Estimated by a model fitted to DFT

hexagonal Zr(10-11)/cubic InAs(100) stack; ML-predicted r2SCAN+rVV10 (remark: this method failed a lab check: work of separation); work of separation: 2.96 J/m²